Approximate values from a learned model for possibly hypothetical materials (not calculations).

We ran ML-r2SCAN+U and HSE06 on NaS3O8 (space group C2/m) and found that its optical dielectric constant is 2.48. When rhombohedral ScTiN2 (space group #166) is calculated with ML-DFT (r2SCAN) (remark: without LO-TO splitting), the maximum zone-center phonon frequency (no LO-TO splitting) is 618 cm⁻¹. When tetragonal SrMg4Au2 (space group #136) is calculated with ML-DFT (r2SCAN), the heat of formation is -0.53 eV/atom. When cubic TiNbNi2(211) (space group #225) is calculated with ML-DFT (PBEsol), the electron work function is 4.02 eV.